Estimated by a model fitted to DFT

## Nb(110) bonded to ζ-Fe2N-type W2C(111)
estimated r2SCAN+rVV10 results
remark: this method has passed no lab check, and failed one on pairs that react
interface separation energy: 4.32 J m-2

## Pm-3m TiIr3(110) on P-1 Mg2V2O7(001)
estimated r2SCAN+rVV10 results
remark: this method failed a lab check: work of separation
work of separation per unit area: 1.63 J m-2